Estimates for ideal, clean interfaces

We ran ML-predicted r²SCAN+rVV10 on the hexagonal LiPd(0001)/hexagonal Zr(0001) interface and found that its work of separation per unit area is 4.18 J m⁻².

We ran ML-predicted r²SCAN+rVV10 on the hexagonal Zr5Ge3(10-10)/cubic YNiSb(110) interface (remark: this method failed a lab check: work of separation) and found that its work of separation per unit area is 2.78 J m⁻².

When the orthorhombic Y3Ge5(010)/tetragonal MoSi2(101) interface is calculated with ML-predicted r²SCAN+rVV10, the work of separation per unit area is 2.27 J m⁻².

We ran ML-predicted r²SCAN+rVV10 on Pm-3m LuPd(110) on Pm-3m CsBr(100) (remark: this method failed a lab check: work of separation) and found that its work of separation per unit area is 0.44 J m⁻².

When the hexagonal WB2(10-12)/tetragonal Mo2N(001) interface is calculated with ML-predicted r²SCAN+rVV10, the work of separation per unit area is 3.83 J m⁻².

We ran ML-predicted r²SCAN+rVV10 on P-3m1 HfTe2(0001) on I4mm BaSrTi2O6(110) [perovskite (100)] (remark: this method failed a lab check: work of separation) and found that its work of separation per unit area is 0.46 J m⁻².

When the tetragonal Nb3Si2(111)/monoclinic Pt3Si(11-1) interface is calculated with ML-predicted r²SCAN+rVV10, the work of separation per unit area is 4.23 J m⁻².

We ran ML-predicted r²SCAN+rVV10 on P4/mmm MnPt(101) on Fm-3m CoSi2(110) and found that its work of separation per unit area is 3.54 J m⁻².

When Fm-3m Co2MnGa(110) on Pnma TiB(101) is calculated with ML-predicted r²SCAN+rVV10, the work of separation per unit area is 4.28 J m⁻².

We ran ML-predicted r²SCAN+rVV10 on the orthorhombic SrSn(010)/monoclinic TaON(11-1) interface (remark: this method failed a lab check: work of separation) and found that its work of separation per unit area is 0.98 J m⁻².

We ran ML-predicted r²SCAN+rVV10 on the hexagonal Zr(10-10)/cubic HfC(100) interface and found that its work of separation per unit area is 3.29 J m⁻².

We ran ML-predicted r²SCAN+rVV10 on I4mm Pb2ZrTiO6(110) [perovskite (100)] on P-43m Cu3NbSe4(100) and found that its work of separation per unit area is 0.94 J m⁻².

We ran ML-predicted r²SCAN+rVV10 on the tetragonal TaMoN(001)/cubic TiTc(100) interface and found that its work of separation per unit area is 5.03 J m⁻².

When the monoclinic Ba2Bi2O5(10-1)/cubic GaSb(111)B interface is calculated with ML-predicted r²SCAN+rVV10, the work of separation per unit area is 0.91 J m⁻².

We ran ML-predicted r²SCAN+rVV10 on P21/c MoO2(010) on Pm-3m ScAl3(100) and found that its work of separation per unit area is 2.57 J m⁻².

We ran ML-predicted r²SCAN+rVV10 on Pm-3m TiRu(111) on P21/m ZrSe3(001) (remark: this method failed a lab check: work of separation) and found that its work of separation per unit area is 2.33 J m⁻².

We ran ML-predicted r²SCAN+rVV10 on the tetragonal Ti3Ge(110)/trigonal MgBe2N2(0001) interface (remark: this method failed a lab check: work of separation) and found that its work of separation per unit area is 1.51 J m⁻².

When P63/mmc Tm(0001) on P-3m1 Sc2C(0001) is calculated with ML-predicted r²SCAN+rVV10, the work of separation per unit area is 2.44 J m⁻².

When the cubic C(100)/tetragonal SnO(001) interface is calculated with ML-predicted r²SCAN+rVV10, the work of separation per unit area is 2.81 J m⁻².

When the tetragonal Nb3Si2(110)/orthorhombic Ni2Ge(100) interface is calculated with ML-predicted r²SCAN+rVV10, the work of separation per unit area is 3.76 J m⁻².

We ran ML-predicted r²SCAN+rVV10 on the trigonal Ni2In3(10-10)/tetragonal MgGeP2(101) interface (remark: this method failed a lab check: work of separation) and found that its work of separation per unit area is 1.95 J m⁻².

When the cubic YZn(100)/rhombohedral UO2F2(0001) interface is calculated with ML-predicted r²SCAN+rVV10 (remark: this method failed a lab check: work of separation), the work of separation per unit area is 2.52 J m⁻².

When P6/mmm HfB2(10-11) on Fm-3m ScSe(100) is calculated with ML-predicted r²SCAN+rVV10, the work of separation per unit area is 1.64 J m⁻².

We ran ML-predicted r²SCAN+rVV10 on the orthorhombic Cu2GeTe3(121)/cubic ScRh3(111) interface and found that its work of separation per unit area is 2.66 J m⁻².

When the hexagonal SrAs(10-10)/cubic GeTe(100) interface is calculated with ML-predicted r²SCAN+rVV10, the work of separation per unit area is 1.06 J m⁻².

When the tetragonal Mo5Si3(100)/tetragonal Mn2Au(001) interface is calculated with ML-predicted r²SCAN+rVV10, the work of separation per unit area is 4.2 J m⁻².

We ran ML-predicted r²SCAN+rVV10 on the hexagonal TaSi2(0001)/tetragonal In(001) interface and found that its work of separation per unit area is 1.83 J m⁻².

When the cubic PtAl(111)/cubic Co2FeAl(111) interface is calculated with ML-predicted r²SCAN+rVV10, the work of separation per unit area is 4.73 J m⁻².

When Fm-3m Co2MnAl(110) on Fm-3m Co2FeAl(110) is calculated with ML-predicted r²SCAN+rVV10, the work of separation per unit area is 5.62 J m⁻².

When the cubic Mo(111)/hexagonal MoN(11-20) interface is calculated with ML-predicted r²SCAN+rVV10, the work of separation per unit area is 4.25 J m⁻².

We ran ML-predicted r²SCAN+rVV10 on the tetragonal Sr2TiO4(110)/tetragonal AgAlSe2(110) interface and found that its work of separation per unit area is 0.64 J m⁻².

We ran ML-predicted r²SCAN+rVV10 on the cubic TbHg(100)/cubic ThTe(110) interface and found that its work of separation per unit area is 2.03 J m⁻².